Values estimated by a neural network for known or invented materials (not first-principles results):

formula & method & remark & hole barrier from the first layer into the second layer [eV] \\
\hline
junction between AlAsSb (87.5% Sb) and In$_{0.1875}$Al$_{0.8125}$As$_{0.1875}$Sb$_{0.8125}$ on a (001) In$_{0.75}$Al$_{0.25}$As substrate & ML-HSE06+SOC & this method failed a lab check & -0.09 \\
junction between InAs and AlGaSb (93.75% Al) on a (001) In$_{0.125}$Al$_{0.875}$Sb substrate & ML-HSE06+SOC & this method failed a lab check & -0.11 \\
ZnO/In0.1875Al0.1875Ga0.625N on ZnO(0001) & ML-HSE06+SOC & this method failed a lab check & 0.02 \\
junction between InGaAs (87.5% In) and InAsP (18.75% P) on a (001) InP substrate & ML-HSE06+SOC & this method failed a lab check & 0.06 \\
junction between Al$_{0.0625}$Ga$_{0.9375}$As$_{0.4375}$Sb$_{0.5625}$ and InGaP (50% In) on a (001) InP substrate & ML-HSE06+SOC & this method failed a lab check & 0.67 \\
In0.5Ga0.5As/Al0.25Ga0.75As0.625Sb0.375 on Hg0.4375Mg0.5625Se(001) & ML-HSE06+SOC & this method failed a lab check & -0.21 \\
GaAs0.1875Sb0.8125/In0.625Al0.375As0.25P0.75 on InP(001) & ML-HSE06+SOC & this method failed a lab check & 1.12 \\
In0.6875Ga0.3125As/In0.0625Al0.9375As on GaAs(001) & ML-HSE06+SOC & this method failed a lab check & 0.72 \\
In0.375Ga0.625As0.8125Sb0.1875/MgSe on ZnTe(001) & ML-HSE06+SOC & this method failed a lab check & 1.98 \\
junction between GaAsSb (6.25% Sb) and InAlAs (12.5% In) on a (001) GaAs substrate & ML-HSE06+SOC & this method failed a lab check & 0.56 \\
junction between AlGaAs (37.5% Al) and GaAs on a (001) InAs$_{0.625}$P$_{0.375}$ substrate & ML-HSE06+SOC & this method failed a lab check & -0.20 \\
Hg0.625Cd0.375S/CdS0.75Se0.25 on ZnTe(001) & ML-HSE06+SOC & this method failed a lab check & 0.28 \\
junction between AlSb and InAlP (68.75% In) on a (110) GaSb substrate & ML-HSE06+SOC & this method failed a lab check & 0.54 \\
junction between In$_{0.125}$Al$_{0.875}$As$_{0.375}$P$_{0.625}$ and Al$_{0.25}$Ga$_{0.75}$As$_{0.375}$P$_{0.625}$ on a (110) Si$_{0.75}$Ge$_{0.25}$ substrate & ML-HSE06+SOC & this method failed a lab check & -0.26 \\
junction between In$_{0.75}$Ga$_{0.25}$As$_{0.8125}$Sb$_{0.1875}$ and GaSb on a (001) InAs substrate & ML-HSE06+SOC & this method failed a lab check & -0.39 \\
junction between InAsSb (12.5% Sb) and In$_{0.25}$Al$_{0.75}$As$_{0.125}$Sb$_{0.875}$ on a (001) GaSb substrate & ML-HSE06+SOC & this method failed a lab check & -0.16 \\